Surrogate-model predictions

At the ML-estimated HSE06 level, a nearest-neighbor pair of Sb replacing a Si atom and Pt at a Si site in 3C-SiC (remark: shallow levels aren't counted) shows a transition level above valence band (+1/0) of 0.76 eV. At the surrogate HSE06 level, the first-neighbour pair formed by the W-on-Hf substitution and an interstitial Cu atom in monoclinic HfO2 shows a charge-conserving binding energy for W_Hf(0) + Cu_i(+1) → W_Hf–Cu_i(+1) of 0.39 eV.